Na2Mo2S3 in No. 2 by ML-r²SCAN+rVV10 => CBM effective mass 1.37 m_e
Fr2ZnI4 in No. 14 by ML-r²SCAN+rVV10 => CBM effective mass 0.37 m_e
LaAcCu2O4 in No. 166 by ML-r²SCAN, over all directions => CBM effective mass 0.83 m_e
RbNaBeBr4 in No. 11 by ML-r²SCAN+rVV10 => CBM effective mass 0.35 m_e
C12H18I4 in No. 9 by ML-r²SCAN+rVV10 => CBM effective mass 3.7 m_e
Rb2Ti2O5 in Cmce by ML-DFT (r2SCAN) => CBM effective mass 6.0 m_e
RaAg2F4 in No. 185 by ML-DFT (r2SCAN) => CBM effective mass 0.55 m_e
Mg3CdPo4 in P-43m by ML-r²SCAN+rVV10 => CBM effective mass 0.102 m_e
Pb3TiO5 in No. 59 by ML-DFT (r2SCAN) => CBM effective mass 0.63 m_e
Ca2Sc2O5 in No. 2 by ML-DFT (r2SCAN) => CBM effective mass 1.39 m_e
KLiO in No. 139 by ML-DFT (r2SCAN) => CBM effective mass 0.48 m_e
Cs6Rb2Fe2O7 in No. 81 by ML-r²SCAN+U => CBM effective mass 0.53 m_e
Th(PO4)Cl in No. 147 by ML-DFT (r2SCAN) => CBM effective mass 13.0 m_e
K4CeY3S8 in R-3m by ML-r²SCAN+rVV10 => CBM effective mass 0.76 m_e
CsRbGeSe2S in No. 12 by ML-DFT (r2SCAN) => CBM effective mass 1.17 m_e
ordered Cs0.5Rb0.5AlS2 in No. 5 by ML-r²SCAN+rVV10 => CBM effective mass 0.36 m_e
Ba2VBr2F4 in Fmmm by ML-r²SCAN+U => CBM effective mass 1.12 m_e
AlB3Mo3O15 in No. 6 by ML-DFT (r2SCAN) => CBM effective mass 5.6 m_e
Ba2ScNbPt2S6O24 in No. 14 by ML-DFT (r2SCAN) => CBM effective mass 18.8 m_e
Cd3Cu3AgPdO10 in No. 43 by ML-DFT (r2SCAN) => CBM effective mass 2.27 m_e
ZnB4Se7 in No. 31 by ML-DFT (r2SCAN) => CBM effective mass 0.54 m_e
FrKPdF6 in No. 149 by ML-DFT (r2SCAN) => CBM effective mass 14.2 m_e
Bi2CoSnO6 in No. 2 by ML-r²SCAN+U, without spin-orbit coupling, over all directions => CBM effective mass 0.90 m_e
TlAlP2Se7 in No. 5 by ML-DFT (r2SCAN) => CBM effective mass 0.78 m_e
Na2VBr6 in Pmm2 by ML-r²SCAN+U+rVV10 => CBM effective mass 2.9 m_e
Li2SrSnCl6 in No. 146 by ML-r²SCAN+rVV10 => CBM effective mass 1.43 m_e
LiHgPO4 in No. 1 by ML-DFT (r2SCAN) => CBM effective mass 0.57 m_e
ordered Cs0.5Na0.5LaO2 in No. 63 by ML-DFT (r2SCAN) => CBM effective mass 0.80 m_e
K3Pr3Hf15RuO38 in No. 1 by ML-DFT (r2SCAN) => CBM effective mass 22.4 m_e
RbKAuBi in No. 57 by ML-DFT (r2SCAN) => CBM effective mass 0.32 m_e
Dion–Jacobson RbSr2Nb3O10 by ML-DFT (r2SCAN) => CBM effective mass 0.45 m_e
C24H32PtN8O4 in No. 2 by ML-r²SCAN+rVV10 => CBM effective mass 7.7 m_e